{"compound": "cubic SrN2O6(110) grown on cubic GaP(110)", "method": "ML-r2SCAN+rVV10 with HSE06 band edges", "ΔE_v (SrN2O6 relative to GaP) [eV]": -4.3}
{"compound": "cubic PbSe(111) grown on orthorhombic K2S3(110)", "method": "ML-r2SCAN+rVV10 with HSE06 band edges", "ΔE_v (PbSe relative to K2S3) [eV]": 0.8}
{"compound": "I4/mmm Ca2ZnN2(001) on F-43m ScNiSb(110), fit 2", "method": "ML-r2SCAN+rVV10 with HSE06 band edges", "ΔE_v (Ca2ZnN2 relative to ScNiSb) [eV]": -0.7}
{"compound": "hexagonal K3P(10-10) grown on rock-salt MgO(100)", "method": "ML-r2SCAN+rVV10 with HSE06 band edges", "ΔE_v (K3P relative to MgO) [eV]": 3.5}
{"compound": "tetragonal AgGaS2(101) grown on rock-salt CdO(100)", "method": "ML-r2SCAN+rVV10 with HSE06 band edges", "ΔE_v (AgGaS2 relative to CdO) [eV]": 0.6}
{"compound": "B1 NaI(100) grown on rock-salt CdO(100)", "method": "ML-r2SCAN+rVV10 with HSE06 band edges", "ΔE_v (NaI relative to CdO) [eV]": -0.1}
{"compound": "Fd-3m MgAl2O4(110) on Pnma MgB4(100)", "method": "ML-r2SCAN+rVV10 with HSE06 band edges", "ΔE_v (MgAl2O4 relative to MgB4) [eV]": -5.1}
{"compound": "P-3m1 MgI2(01-11) on I41/amd HfSiO4(100)", "method": "ML-r2SCAN+rVV10 with HSE06 band edges", "ΔE_v (MgI2 relative to HfSiO4) [eV]": 3.0}
{"compound": "orthorhombic Rb2PtS2(011) grown on cubic MgSe(100)", "method": "ML-r2SCAN+rVV10 with HSE06 band edges", "ΔE_v (Rb2PtS2 relative to MgSe) [eV]": 1.0}
{"compound": "cubic ZnSe(111)A grown on cubic RbBr(100)", "method": "ML-r2SCAN+rVV10 with HSE06 band edges", "ΔE_v (ZnSe relative to RbBr) [eV]": 2.0}
{"compound": "R-3m CuAlO2(01-12) on R-3m MgAl2Se4(0001)", "method": "ML-r2SCAN+rVV10 with HSE06 band edges", "ΔE_v (CuAlO2 relative to MgAl2Se4) [eV]": -0.3}
{"compound": "rock-salt KF(100) grown on orthorhombic YCuS2(100)", "method": "ML-r2SCAN+rVV10 with HSE06 band edges", "ΔE_v (KF relative to YCuS2) [eV]": -4.2}
{"compound": "tetragonal BiOF(001) grown on cubic Si(100), fit 4", "method": "ML-r2SCAN+rVV10 with HSE06 band edges", "ΔE_v (BiOF relative to Si) [eV]": -3.4}
{"compound": "cubic PbS(100) grown on cubic RbCaF3(100)", "method": "ML-r2SCAN+rVV10 with HSE06 band edges", "ΔE_v (PbS relative to RbCaF3) [eV]": 4.9}
{"compound": "orthorhombic In4Se3(010) grown on orthorhombic Ba2ZnAs2(010)", "method": "ML-r2SCAN+rVV10 with HSE06 band edges", "ΔE_v (In4Se3 relative to Ba2ZnAs2) [eV]": -0.2}
{"compound": "hexagonal InGaO3(11-20) grown on cubic GaP(110)", "method": "ML-r2SCAN+rVV10 with HSE06 band edges", "ΔE_v (InGaO3 relative to GaP) [eV]": -2.5}
{"compound": "α-B6O(01-12) grown on hexagonal CaIn2P2(0001), fit 2", "method": "ML-r2SCAN+rVV10 with HSE06 band edges", "ΔE_v (B6O relative to CaIn2P2) [eV]": -1.4}
{"compound": "P-3m1 Mg3Nb6O11(01-12) on P4/nmm LaSF(001), fit 2", "method": "ML-r2SCAN+rVV10 with HSE06 band edges", "ΔE_v (Mg3Nb6O11 relative to LaSF) [eV]": 2.0}
{"compound": "orthorhombic LaFeO3(100) grown on tetragonal Sr4P2O(001)", "method": "ML-r2SCAN+rVV10 with HSE06 band edges", "ΔE_v (LaFeO3 relative to Sr4P2O) [eV]": -2.2}
{"compound": "F-43m BP(110) on R-3c Al6Ge5(10-11)", "method": "ML-r2SCAN+rVV10 with HSE06 band edges", "ΔE_v (BP relative to Al6Ge5) [eV]": -0.5}
{"compound": "rhombohedral Ga2O3(10-11) grown on rhombohedral KPrTe2(10-11)", "method": "ML-r2SCAN+rVV10 with HSE06 band edges", "remark": "4f levels left out", "ΔE_v (Ga2O3 relative to KPrTe2) [eV]": -3.4}
{"compound": "P-3m1 BaMg2Bi2(10-11) on Pnna BiNbO4(010)", "method": "ML-r2SCAN+rVV10 with HSE06 band edges", "ΔE_v (BaMg2Bi2 relative to BiNbO4) [eV]": 3.6}
{"compound": "Pm-3m Sr3BiN(110) on Pca21 HfO2(210), fit 3", "method": "ML-r2SCAN+rVV10 with HSE06 band edges", "ΔE_v (Sr3BiN relative to HfO2) [eV]": 4.4}
{"compound": "cubic SiGe(110) grown on Dy2O2Se(103) [I4/mmm]", "method": "ML-r2SCAN+rVV10 with HSE06 band edges", "remark": "4f levels left out", "ΔE_v (SiGe relative to Dy2O2Se) [eV]": 1.7}
{"compound": "orthorhombic CsCuO(100) grown on cubic GeTe(110), fit 3", "method": "ML-r2SCAN+rVV10 with HSE06 band edges", "ΔE_v (CsCuO relative to GeTe) [eV]": -0.4}
{"compound": "cubic CaTe(100) grown on rock-salt CdO(100)", "method": "ML-r2SCAN+rVV10 with HSE06 band edges", "ΔE_v (CaTe relative to CdO) [eV]": 1.5}
{"compound": "trigonal Si3N4(10-10) grown on trigonal La2O2S(0001)", "method": "ML-r2SCAN+rVV10 with HSE06 band edges", "ΔE_v (Si3N4 relative to La2O2S) [eV]": 0.6}
{"compound": "tetragonal Ba2ZnN2(001) grown on cubic PbS(100)", "method": "ML-r2SCAN+rVV10 with HSE06 band edges", "ΔE_v (Ba2ZnN2 relative to PbS) [eV]": -0.1}
{"compound": "F-43m BeSe(110) on I-42d MgSiAs2(110)", "method": "ML-r2SCAN+rVV10 with HSE06 band edges", "ΔE_v (BeSe relative to MgSiAs2) [eV]": -0.8}
{"compound": "P42/ncm AuBr(001) on R-3m Bi2GeTe4(0001)", "method": "ML-r2SCAN+rVV10 with HSE06 band edges", "ΔE_v (AuBr relative to Bi2GeTe4) [eV]": -0.6}
{"compound": "hexagonal GaN(10-10) grown on tetragonal AlInAs2(112) [zincblende (110)]", "method": "ML-r2SCAN+rVV10 with HSE06 band edges", "ΔE_v (GaN relative to AlInAs2) [eV]": -1.5}
{"compound": "hexagonal BN(0001) grown on tetragonal Ba2ZnN2(001)", "method": "ML-r2SCAN+rVV10 with HSE06 band edges", "ΔE_v (BN relative to Ba2ZnN2) [eV]": -4.2}